Estimated by a model fitted to DFT

hcp Er (0001)/rhombohedral RbPrSe2 (10-14) interface by estimated r2SCAN+rVV10 (remark: this method failed a lab check: work of separation) → work of separation 1.09 J/m2
tetragonal NaMgAs (001)/cubic SnF3 (100) interface by estimated r2SCAN+rVV10 → work of separation 0.92 J/m2
hexagonal Pt2Si3 (10-10)/CsCl-type NdCd (100) interface by estimated r2SCAN+rVV10 → work of separation 3.15 J/m2
cubic LaN (100)/orthorhombic CuSbS2 (001) interface by estimated r2SCAN+rVV10 → work of separation 1.12 J/m2
I4/m Ba2CaWO6(110) on P42/mnm GeO2(100) by estimated r2SCAN+rVV10 → work of separation 0.87 J/m2
tetragonal Co2B (101)/tetragonal TiAl (110) interface by estimated r2SCAN+rVV10 → work of separation 4.46 J/m2
cubic TaN (100)/D03 LaMg3 (111) interface by estimated r2SCAN+rVV10 → work of separation 2.08 J/m2
P6/mmm CoSn(10-10) on I-42d SiO2(101) by estimated r2SCAN+rVV10 (remark: this method failed a lab check: work of separation) → work of separation 1.91 J/m2
cubic LuPd (110)/cubic TaN (100) interface by estimated r2SCAN+rVV10 → work of separation 2.01 J/m2
tetragonal ZrAl3 (001)/cubic V3Si (100) interface by estimated r2SCAN+rVV10 → work of separation 3.5 J/m2
cubic Tl2PtCl6 (110)/tetragonal Pb2ZrTiO6 (100) [perovskite (110)] interface by estimated r2SCAN+rVV10 → work of separation 0.38 J/m2
I4/mcm Nb5Si3(100) on Fd-3m Gd2Ti2O7(100) by estimated r2SCAN+rVV10 (remark: this method failed a lab check: work of separation) → work of separation 1.78 J/m2
cubic Cu3VS4 (110)/monoclinic AlNbO4 (110) interface by estimated r2SCAN+rVV10 → work of separation 0.69 J/m2
cubic LaRh2 (111)/rock-salt HoS (100) interface by estimated r2SCAN+rVV10 → work of separation 1.75 J/m2
hexagonal MnSb (10-10)/tetragonal AgAlSe2 (101) interface by estimated r2SCAN+rVV10 (remark: this method failed a lab check: work of separation) → work of separation 0.71 J/m2
Im-3m Nb(111) on Pnma BaI2(001) by estimated r2SCAN+rVV10 (remark: this method failed a lab check: work of separation) → work of separation 0.92 J/m2